Estimates for ideal, clean interfaces

ML-predicted r2SCAN+rVV10 run on Ta5B6(010) [Cmmm] covered by NiSb2(010) [Pnnm] finished: work of separation per unit area = 2.35 J m-2
ML-predicted r2SCAN+rVV10 run on AlSb(110) [F-43m] covered by Sn(110) [I41/amd] (remark: this method failed a lab check: work of separation) finished: work of separation per unit area = 1.02 J m-2
ML-predicted r2SCAN+rVV10 run on Mg3Sb2(10-11) [P-3m1] covered by Te2O5(001) [P21] finished: work of separation per unit area = 1 J m-2
ML-predicted r2SCAN+rVV10 run on YbPd(110) [Pm-3m] covered by Cu15Si4(110) [I-43d] finished: work of separation per unit area = 2.86 J m-2
ML-predicted r2SCAN+rVV10 run on Al2O3(01-12) [R-3c] covered by ZnTe(110) [F-43m] finished: work of separation per unit area = 0.29 J m-2
ML-predicted r2SCAN+rVV10 run on PdSb2(110) [Pa-3] covered by NbC(100) [Fm-3m] finished: work of separation per unit area = 1.49 J m-2
ML-predicted r2SCAN+rVV10 run on NbN(10-10) [P-6m2] covered by Pd3S(111) [Cmcm] finished: work of separation per unit area = 1.88 J m-2
ML-predicted r2SCAN+rVV10 run on Al(001) on Ni2B(112) (CuAl2 structure) (remark: this method has passed no lab check, and failed one on pairs that react) finished: interface separation energy = 3.84 J m-2
ML-predicted r2SCAN+rVV10 run on Mg(10-11) [P63/mmc] covered by NiB(110) [Cmcm] finished: work of separation per unit area = 2.96 J m-2
ML-predicted r2SCAN+rVV10 run on Zr2InN(0001) [P63/mmc] covered by Mo3Te4(10-11) [R-3] finished: work of separation per unit area = 2.21 J m-2
ML-predicted r2SCAN+rVV10 run on Fm-3m ScSb(100) on I41/a CaZnF4(001) (remark: this method failed a lab check: work of separation) finished: work of separation per unit area = 0.67 J m-2
ML-predicted r2SCAN+rVV10 run on NbO(100) [Pm-3m] covered by NbAu2(10-11) [P6/mmm] finished: work of separation per unit area = 3.54 J m-2
ML-predicted r2SCAN+rVV10 run on Fm-3m Ni(100) on Cmce KO(110) (remark: this method failed a lab check: work of separation) finished: work of separation per unit area = 0.86 J m-2
ML-predicted r2SCAN+rVV10 run on Mo2N(101) [I41/amd] covered by Pt3Si(11-1) [C2/m] finished: work of separation per unit area = 4.92 J m-2
ML-predicted r2SCAN+rVV10 run on Rb2Te(110) [Fm-3m] covered by ZnGa2O4(100) [Fd-3m] finished: work of separation per unit area = 0.94 J m-2
ML-predicted r2SCAN+rVV10 run on Cmcm Sr3Sn2O7(100) on Fm-3m SrF2(110) finished: work of separation per unit area = 0.61 J m-2
ML-predicted r2SCAN+rVV10 run on KAlF4(001) [P4/mbm] covered by Pt(100) [Fm-3m] (remark: this method failed a lab check: work of separation) finished: work of separation per unit area = 0.23 J m-2
ML-predicted r2SCAN+rVV10 run on TaNi2(112) [I4/mmm] covered by TaB2(10-11) [P6/mmm] finished: work of separation per unit area = 4.43 J m-2
ML-predicted r2SCAN+rVV10 run on B(11-20) [R-3m] covered by ZrO2(110) [Fm-3m] finished: work of separation per unit area = 2.66 J m-2
ML-predicted r2SCAN+rVV10 run on P-3m1 TiSe2(0001) on 6H SiC(0001)A (remark: this method failed a lab check: work of separation) finished: work of separation per unit area = 1.08 J m-2
ML-predicted r2SCAN+rVV10 run on P4/mmm CoPt(001) on Pm-3m NbRh3(111) finished: work of separation per unit area = 4.54 J m-2
ML-predicted r2SCAN+rVV10 run on TiO2(101) [P42/mnm] covered by Tc(0001) [P63/mmc] (remark: this method failed a lab check: work of separation) finished: work of separation per unit area = 2.21 J m-2
ML-predicted r2SCAN+rVV10 run on Pt(100) [Fm-3m] covered by LaZn5(10-10) [P6/mmm] finished: work of separation per unit area = 4.72 J m-2
ML-predicted r2SCAN+rVV10 run on In(101) on Nb2O5(111) (B-type pentoxide structure) (remark: this method failed a lab check: a work of adhesion's change between two substrates) finished: interface separation energy = 0.53 J m-2